Estimated by a model fitted to DFT

Task: estimate the estimated DFT (r2SCAN) result for interstitial P diffusion in SiC (F-43m) (3C, +5 charge state).
Answer: migration barrier 3.57 eV

Task: estimate the ML-hybrid DFT (HSE06) result for substitutional Be on the Hf site paired with a missing Zr atom (Be_Hf–v_Zr) in ZrHfO4 (Pc) (ordered alloy phase).
Answer: binding energy of the complex for Be_Hf^- + v_Zr^0 → (Be_Hf-v_Zr)^- (> 0 is attractive) 1.41 eV

Task: estimate the ML-estimated hybrid DFT (HSE06) result for a substitutional Au atom paired with a Be interstitial defect (Au_C–Be_i) in diamond (C).
Answer: binding energy of the complex for Au_C^0 + Be_i^+ → (Au_C-Be_i)^+ (> 0 is attractive) 2.2 eV

Q: What does ML-hybrid DFT (HSE06) give for substitutional La on the Ga site paired with substitutional Mn on the Ga site (La_Ga–Mn_Ga) in β-Ga2O3 (C2/m)?
A: The binding energy of the complex for La_Ga^0 + Mn_Ga^- → (La_Ga-Mn_Ga)^- (> 0 is attractive) is 0.05 eV.

Q: What does ML-hybrid DFT (HSE06) give for substitutional F on the O site paired with substitutional Mn on the Hf site (F_O–Mn_Hf) in o-HfO2 (Pca21) (remark: shallow levels aren't counted)?
A: The transition level ε(4-/2-) measured down from the CBM is 0.24 eV.

Task: estimate the ML-hybrid DFT (HSE06) result for Ge on Zr's site next to interstitial Na in monoclinic ZrO2 (P21/c).
Answer: binding energy of the complex for E_F = E_v + E_g/2 (> 0 is attractive) 0.53 eV

Q: What does ML-predicted hybrid DFT (HSE06) give for K on Mg's site next to Ti on Mg's site in MgO (Fm-3m) (remark: shallow levels aren't counted)?
A: The transition level ε(+/2+) measured from the VBM is 0.06 eV.

Task: estimate the surrogate hybrid DFT (HSE06) result for a C interstitial defect paired with a Mn interstitial defect (C_i–Mn_i) in molybdenite (MoS2) (P63/mmc) (remark: shallow levels aren't counted).
Answer: transition level ε(0/+) measured down from the CBM 0.31 eV

Q: What does ML-predicted hybrid DFT (HSE06) give for substitutional As on the O site paired with substitutional Sb on the Si site (As_O–Sb_Si) in low quartz (SiO2)?
A: The binding energy of the complex for As_O^0 + Sb_Si^+ → (As_O-Sb_Si)^+ (> 0 is attractive) is 1.42 eV.

Q: What does ML-predicted hybrid DFT (HSE06) give for substitutional Ag on the Zn site paired with a vanadium interstitial defect in ZnO (remark: shallow levels aren't counted)?
A: The transition level ε(0/+) measured down from the CBM is 0.19 eV.

Task: estimate the ML-hybrid DFT (HSE06) result for antisite N on the Ga sublattice paired with a Na interstitial defect (N_Ga–Na_i) in GaN.
Answer: binding energy of the complex for N_Ga^2+ + Na_i^+ → (N_Ga-Na_i)^3+ (> 0 is attractive) -0.49 eV

Q: What does ML-estimated hybrid DFT (HSE06) give for Si on F's site next to a vacancy of F in CaF2 (Fm-3m) (remark: shallow levels aren't counted)?
A: The transition level ε(4+/6+) measured from the VBM is 2.99 eV.

Task: estimate the estimated hybrid DFT (HSE06) result for a Li interstitial defect paired with a vanadium interstitial defect in c-In2O3 (remark: shallow levels aren't counted).
Answer: transition level ε(3+/4+) measured from the VBM 1.66 eV

Task: estimate the ML-estimated hybrid DFT (HSE06) result for substitutional Mg on the Ge site paired with substitutional N on the O site (Mg_Ge–N_O) in rutile GeO2.
Answer: binding energy of the complex for Mg_Ge^2- + N_O^0 → (Mg_Ge-N_O)^2- (> 0 is attractive) -0.15 eV

Q: What does surrogate hybrid DFT (HSE06) give for substitutional Li on the Al site paired with a missing As atom (Li_Al–v_As) in AlAs?
A: The binding energy of the complex for neutral defects (> 0 is attractive) is 2.7 eV.

Task: estimate the ML-predicted hybrid DFT (HSE06) result for substitutional F on the O site paired with a Cl interstitial defect (F_O–Cl_i) in theta-Al2O3.
Answer: binding energy of the complex for neutral defects (> 0 is attractive) 3.95 eV

Task: estimate the surrogate hybrid DFT (HSE06) result for v_Si-mediated Li_Si diffusion in Si (-1 charge state).
Answer: migration barrier 1.7 eV

Q: What does ML-estimated hybrid DFT (HSE06) give for Hf migration by the interstitial mechanism in YOF (R-3m) (rhombohedral, charge +4)?
A: The migration barrier is 2.39 eV.

Task: estimate the surrogate hybrid DFT (HSE06) result for a substitutional Au atom paired with a substitutional Si atom (Au_Ge–Si_Ge) in Ge.
Answer: binding energy of the complex for neutral defects (> 0 is attractive) -0.03 eV

Task: estimate the ML-DFT (r2SCAN) result for interstitial Be diffusion in ZrSiO4 (I41/amd) (zircon-type, +2 charge state).
Answer: migration barrier 0.4 eV

Q: What does ML-predicted hybrid DFT (HSE06) give for substitutional Ge on the Hf site paired with substitutional Ti on the Hf site (Ge_Hf–Ti_Hf) in zircon-type HfSiO4?
A: The binding energy of the complex for Ge_Hf^0 + Ti_Hf^- → (Ge_Hf-Ti_Hf)^- (> 0 is attractive) is 0.05 eV.

Task: estimate the ML-predicted DFT (r2SCAN) result for v_Si-mediated O_Si diffusion in TiSi2 (Fddd) (C54).
Answer: migration barrier 1.05 eV

Q: What does ML-predicted DFT (r2SCAN) give for interstitial vanadium diffusion in BAs (F-43m) (zinc-blende, -1 charge state)?
A: The migration barrier is 2.43 eV.

Q: What does ML-predicted DFT (r2SCAN) give for interstitial Au diffusion in TaLiO3 (R3c) (rhombohedral, -1 charge state)?
A: The migration barrier is 1.1 eV.